Calculated results with some random noise added

{"formula": "polar orthorhombic HfO2", "case": "Al on Hf's site next to Si on Hf's site", "xc": "approximate HSE06", "remark": "the host may rearrange around Al_Hf–Si_Hf(+1); the host may rearrange around Al_Hf–Si_Hf(+2)", "distance of the +2/+1 level below the conduction band [eV]": 5.47}
{"formula": "α-Al2O3", "case": "N atom occupying an O site beside Ga on the Al site", "xc": "approximate HSE06", "(+1/0) level measured from the valence band maximum [eV]": 1.3}